Si0.53125Ge0.375Sn0.09375/GaAsP (P content 37.5%) heterojunction, pseudomorphic on GaAs(001)
functional: ML-HSE06+SOC
remark: this method failed a lab check
band offset VBM(Si0.53125Ge0.375Sn0.09375) − VBM(GaAs0.625P0.375): 0.37 eV

GaSb/GaSb heterojunction, pseudomorphic on InAs(001)
functional: ML-HSE06+SOC
remark: this method failed a lab check
band offset VBM(first layer) − VBM(second layer): 0.00 eV

GeSn (Sn content 12.5%)/SiGe (Ge content 68.75%) heterojunction, pseudomorphic on In0.375Al0.625As(001)
functional: ML-HSE06+SOC
remark: this method failed a lab check
band offset VBM(Ge0.875Sn0.125) − VBM(Si0.3125Ge0.6875): 0.20 eV

GaAsSb (Sb content 87.5%)/In0.5Ga0.5As0.9375Sb0.0625 heterojunction, pseudomorphic on InP(001)
functional: ML-HSE06+SOC
remark: this method failed a lab check
band offset VBM(GaAs0.125Sb0.875) − VBM(In0.5Ga0.5As0.9375Sb0.0625): 0.65 eV

GaAsP (P content 43.75%)/GaAsP (P content 68.75%) heterojunction, pseudomorphic on AlAs0.9375Sb0.0625(001)
functional: ML-HSE06+SOC
remark: this method failed a lab check
band offset VBM(GaAs0.5625P0.4375) − VBM(GaAs0.3125P0.6875): 0.05 eV

AlGaAs (Al content 50%)/ZnCdSe (Zn content 93.75%) heterojunction, pseudomorphic on GaAs0.9375Sb0.0625(001)
functional: ML-HSE06+SOC
remark: this method failed a lab check
band offset VBM(Al0.5Ga0.5As) − VBM(Zn0.9375Cd0.0625Se): 0.67 eV

AlAs/InP heterojunction, pseudomorphic on InP(001)
functional: ML-HSE06+SOC
remark: this method failed a lab check
band offset VBM(AlAs) − VBM(InP): 0.07 eV

In0.6875Ga0.3125As0.0625P0.75Sb0.1875/ZnSe heterojunction, pseudomorphic on In0.25Ga0.75As(001)
functional: ML-HSE06+SOC
remark: this method failed a lab check
band offset VBM(In0.6875Ga0.3125As0.0625P0.75Sb0.1875) − VBM(ZnSe): 0.89 eV

GaPSb (Sb content 62.5%)/AlAs heterojunction, pseudomorphic on Al0.25Ga0.75P(001)
functional: ML-HSE06+SOC
remark: this method failed a lab check
band offset VBM(GaP0.375Sb0.625) − VBM(AlAs): 1.36 eV

Si/Si0.75Ge0.15625Sn0.09375 on Si(001)
functional: ML-HSE06+SOC
remark: this method failed a lab check
band offset VBM(Si) − VBM(Si0.75Ge0.15625Sn0.09375): -0.54 eV

ZnSe0.25Te0.75/Zn0.75Cd0.25Se on ZnSe(001)
functional: ML-HSE06+SOC
remark: this method failed a lab check
band offset VBM(ZnSe0.25Te0.75) − VBM(Zn0.75Cd0.25Se): 0.96 eV

AlP/GaAsSb (Sb content 12.5%) heterojunction, pseudomorphic on GaAs0.75P0.25(001)
functional: ML-HSE06+SOC
remark: this method failed a lab check
band offset VBM(AlP) − VBM(GaAs0.875Sb0.125): -1.29 eV

AlGaSb (Al content 31.25%)/InP heterojunction, pseudomorphic on InAs(001)
functional: ML-HSE06+SOC
remark: this method failed a lab check
band offset VBM(Al0.3125Ga0.6875Sb) − VBM(InP): 0.75 eV

In0.0625Al0.8125Ga0.125N/AlGaN (Al content 12.5%) heterojunction, pseudomorphic on ZnO(0001)
functional: ML-HSE06+SOC
remark: this method failed a lab check
band offset VBM(In0.0625Al0.8125Ga0.125N) − VBM(Al0.125Ga0.875N): -0.34 eV

InAlP (In content 81.25%)/In0.5625Al0.4375As0.875Sb0.125 heterojunction, pseudomorphic on GaAs(110)
functional: ML-HSE06+SOC
remark: this method failed a lab check
band offset VBM(In0.8125Al0.1875P) − VBM(In0.5625Al0.4375As0.875Sb0.125): -0.67 eV

GaAsP (P content 75%)/Al0.25Ga0.75As0.0625P0.9375 heterojunction, pseudomorphic on GaAs0.9375Sb0.0625(001)
functional: ML-HSE06+SOC
remark: this method failed a lab check
band offset VBM(GaAs0.25P0.75) − VBM(Al0.25Ga0.75As0.0625P0.9375): 0.20 eV

InAsP (P content 6.25%)/In0.75Al0.25As0.875Sb0.125 heterojunction, pseudomorphic on In0.8125Al0.1875As(110)
functional: ML-HSE06+SOC
remark: this method failed a lab check
band offset VBM(InAs0.9375P0.0625) − VBM(In0.75Al0.25As0.875Sb0.125): 0.00 eV

Ge/SiGe (Ge content 50%) heterojunction, pseudomorphic on Si0.75Ge0.25(001)
functional: ML-HSE06+SOC
remark: this method failed a lab check
band offset VBM(Ge) − VBM(Si0.5Ge0.5): 0.54 eV

In0.1875Ga0.8125As0.375P0.625/In0.25Al0.75As0.5Sb0.5 heterojunction, pseudomorphic on In0.75Al0.25As(001)
functional: ML-HSE06+SOC
remark: this method failed a lab check
band offset VBM(In0.1875Ga0.8125As0.375P0.625) − VBM(In0.25Al0.75As0.5Sb0.5): 0.02 eV

Cd0.0625Mg0.9375Se0.5Te0.5/InAsP (P content 6.25%) heterojunction, pseudomorphic on Al0.0625Ga0.9375As0.3125Sb0.6875(001)
functional: ML-HSE06+SOC
remark: this method failed a lab check
band offset VBM(Cd0.0625Mg0.9375Se0.5Te0.5) − VBM(InAs0.9375P0.0625): -0.88 eV

In0.875Ga0.125As0.25P0.75/Al0.5Ga0.5As0.4375Sb0.5625 on InP(001)
functional: ML-HSE06+SOC
remark: this method failed a lab check
band offset VBM(In0.875Ga0.125As0.25P0.75) − VBM(Al0.5Ga0.5As0.4375Sb0.5625): -0.54 eV

Al0.1875Ga0.8125As0.875P0.125/AlPSb (Sb content 18.75%) heterojunction, pseudomorphic on GaAs(001)
functional: ML-HSE06+SOC
remark: this method failed a lab check
band offset VBM(Al0.1875Ga0.8125As0.875P0.125) − VBM(AlP0.8125Sb0.1875): 0.31 eV

In0.3125Ga0.6875P/Ge on In0.125Ga0.875As(001)
functional: ML-HSE06+SOC
remark: this method failed a lab check
band offset VBM(In0.3125Ga0.6875P) − VBM(Ge): -0.87 eV

In0.375Ga0.625N/Al0.4375Ga0.5625N on GaN(0001)
functional: ML-HSE06+SOC
remark: this method failed a lab check
band offset VBM(In0.375Ga0.625N) − VBM(Al0.4375Ga0.5625N): 0.70 eV

In0.6875Ga0.3125As0.8125Sb0.1875/AlAsSb (Sb content 68.75%) heterojunction, pseudomorphic on GaSb(001)
functional: ML-HSE06+SOC
remark: this method failed a lab check
band offset VBM(In0.6875Ga0.3125As0.8125Sb0.1875) − VBM(AlAs0.3125Sb0.6875): 0.13 eV

SiGe (Ge content 96.875%)/SiSn (Sn content 3.125%) heterojunction, pseudomorphic on ZnSe(001)
functional: ML-HSE06+SOC
remark: this method failed a lab check
band offset VBM(Si0.03125Ge0.96875) − VBM(Si0.96875Sn0.03125): 0.57 eV

In0.875Ga0.125As0.5625P0.4375/In0.3125Ga0.6875As0.6875P0.3125 heterojunction, pseudomorphic on Al0.6875Ga0.3125As(110)
functional: ML-HSE06+SOC
remark: this method failed a lab check
band offset VBM(In0.875Ga0.125As0.5625P0.4375) − VBM(In0.3125Ga0.6875As0.6875P0.3125): 0.15 eV

AlGaSb (Al content 37.5%)/In0.375Ga0.625As0.8125Sb0.1875 heterojunction, pseudomorphic on GaSb(110)
functional: ML-HSE06+SOC
remark: this method failed a lab check
band offset VBM(Al0.375Ga0.625Sb) − VBM(In0.375Ga0.625As0.8125Sb0.1875): 0.15 eV

In0.375Ga0.625As0.3125P0.6875/Al0.5Ga0.5As0.875P0.125 heterojunction, pseudomorphic on GaAs(001)
functional: ML-HSE06+SOC
remark: this method failed a lab check
band offset VBM(In0.375Ga0.625As0.3125P0.6875) − VBM(Al0.5Ga0.5As0.875P0.125): 0.06 eV

InAlAs (In content 62.5%)/In0.5Ga0.5As0.5625P0.4375 heterojunction, pseudomorphic on In0.75Ga0.25P(110)
functional: ML-HSE06+SOC
remark: this method failed a lab check
band offset VBM(In0.625Al0.375As) − VBM(In0.5Ga0.5As0.5625P0.4375): 0.15 eV

InGaAs (In content 93.75%)/InGaAs (In content 50%) heterojunction, pseudomorphic on InAs0.875P0.125(001)
functional: ML-HSE06+SOC
remark: this method failed a lab check
band offset VBM(In0.9375Ga0.0625As) − VBM(In0.5Ga0.5As): -0.13 eV

InAs0.125P0.5625Sb0.3125/InAs0.25P0.4375Sb0.3125 on GaSb(110)
functional: ML-HSE06+SOC
remark: this method failed a lab check
band offset VBM(InAs0.125P0.5625Sb0.3125) − VBM(InAs0.25P0.4375Sb0.3125): -0.04 eV